Q: What does ML-r²SCAN+U give for Ba2CoFe2O7 (P43212)?
A: The predicted band gap is 1.22 eV.

Task: estimate the ML model of the study of adsorption in HSE06 (starting from r²SCAN's structures) result for a (10-10)-oriented surface of RhIr3 (P63/mmc).
Answer: adsorption energy of OH by HSE06 0.22 eV

Task: estimate the ML-hybrid DFT (HSE06) result for Ag31Pb2Cu16O4(PO4)15 (P1).
Answer: predicted band gap 1.53 eV

Q: What does ML-DFT (r2SCAN) give for Pb7TeO13 (R3m)?
A: The static permittivity is 28.7.

Q: What does ML-DFT (r2SCAN) give for Gd11InAl20O48 (F222) (remark: without LO-TO splitting)?
A: The top optical phonon is 834 cm⁻¹.

Task: estimate the ML-r²SCAN+rVV10 with HSE06 band edges result for a Se-on-As antisite defect in HgAl4As4Se (R3m) (remark: further charges may be stable).
Answer: transition level above valence band (+1/0) 1.85 eV

Task: estimate the ML-hybrid DFT (HSE06) result for amorphous Al2O3–Ta2O5–Sc2O3 (37 mol% Al2O3, 36 mol% Ta2O5, 27 mol% Sc2O3) (remark: a learned potential made the glass).
Answer: predicted gap with tail states 5.01 eV

Q: What does ML-DFT (r2SCAN) give for MgLa on InGaAs2(001)?
A: The interface energy is -2.37 J/m².

Task: estimate the ML-HSE06 + SOC result for the GaAs0.25Sb0.75/InP heterojunction, strained to InP (001) (remark: this method failed a lab check).
Answer: hole barrier from the first layer into the second 1.06 eV

Q: What does ML-hybrid DFT (HSE06) give for a (101)-oriented surface of CsSb2S4 (P21) (from the bulk band edges)?
A: The ionization potential is 5.09 eV.

Q: What does ML-r²SCAN+U on a learned potential's paths give for Mn diffusion via vacancies in CoMnCrO4 (P4122) (ion charge: 2, path: the easiest)?
A: The migration barrier is 1.06 eV.

Q: What does ML-DFT (r2SCAN) give for La3Sr2N4H (Immm)?
A: The predicted band gap is 0.50 eV.